Throughout this document, values are a machine-learned model's estimates of what the named functional would produce, not calculations or measurements. Some random noise has been added.

ML-estimated HSE06 predicts the E_bind for neutral defects (energy released on pairing) for B on Ge's site next to interstitial Cu in diamond-cubic Ge (Fd-3m) to be 1.30 eV.
The binding energy Eb for neutral pair from neutral constituents (energy released on pairing) obtained with ML-estimated HSE06 for Ca on Ge's site next to Cr on Ge's site in zinc-blende SiGe (F-43m, an ordered alloy) is 0.8 eV.
We consider a Mn–In defect pair (MnGe–InGe) in α-germanium, for which the ML-estimated HSE06 pair binding energy for neutral defects (positive if bound) is 0.15 eV.
The ML-estimated HSE06 E_b (neutral defects, energy released on pairing) for the Mn interstitial paired with the Cr interstitial in α-Ge is 2.2 eV.
Within ML-estimated HSE06, the capture energy (drop in energy on adding one neutral interstitial to the neutral cluster) for Pd at an interstitial site trapped by a vacancy with one Mg on neighbouring lattice sites in diamond cubic Si (Fd-3m) comes to about 2.78 eV.
Within the ML-estimated HSE06 approximation, the incremental binding energy (separate cluster and interstitial minus the combined complex, all neutral) for Si (silicon) containing interstitial W attached to a complex of one vacancy and one Se on adjoining lattice sites takes the value 3.5 eV.
The complex binding energy for neutral pair from neutral constituents (isolated defects minus complex) for a complex of Fe substituting for Ge and Bi substituting for Si in zinc-blende SiGe (ordered mixed crystal), according to ML-estimated HSE06, is 1.5 eV.
Property: binding energy of the complex (positive means attraction) for neutral defects; system: Ru on Ge's site next to Sb on Si's site in zinc-blende SiGe (F-43m, an ordered alloy); ML-estimated HSE06 value: 1.24 eV.
